compound  space group  system  functional  result
Sc2O3(110) covered by Ta(110)  -  -  ML-r2SCAN+rVV10  shortest distance across 2.04 Å
Te2S5  P-1  -  ML-r2SCAN+rVV10  Young's modulus 23.6 GPa
Bi2Sr4BrClO6  P3m1  -  ML-r2SCAN meta-GGA  reflectance below the gap 0.104
RbI  Pm-3m  at 300 kelvin  ML-r2SCAN+rVV10  lattice thermal conductivity in 100 nm grains 0.84 W/(m K)
Pd4TiHf2P4  P6_3/mcm  -  ML-r2SCAN meta-GGA  longitudinal sound speed 5.14 km/s
PbSrLi2O4  I-42m  -  ML-HSE06 hybrid DFT  density 5.75 g/cm³
Co9Ba2B6  P6_3mc  -  ML-r2SCAN meta-GGA  rms Fermi velocity 2.16 ×10⁵ m/s
La4Co33Ni6Pd5Rh11  P6/mmm  -  ML-r2SCAN meta-GGA  unscreened plasma energy of free electrons 3.48 eV
Ba10Sr4CuNi2Au4  P-6m2  -  ML-r2SCAN meta-GGA  elastic constant (C12) 12 GPa
P2PbO4  Fd-3m  -  ML-DD-r2SCANH with spin-orbit coupling  excess of the least direct gap over the band gap by DD-r2SCANH 0.034 eV
Rh3CoTi8  P4/mmm  -  ML-r2SCAN meta-GGA  elastic constant (C66) 79.7 GPa
VCrF8  P2_1/c  -  ML-HSE06 hybrid DFT  predicted least direct gap 3.28 eV